Estimated by a model fitted to DFT

[ML-predicted HSE06] monoclinic HfO2, Zr on Hf's site next to interstitial Mn (remark: shallow levels aren't counted): +4/+3 ionization level above the VBM = 1.45 eV
[ML-HSE06] 4H-SiC, magnesium on the silicon site next to interstitial sodium (remark: shallow levels aren't counted): charge transition level (+1/0) below the conduction band minimum = 2.86 eV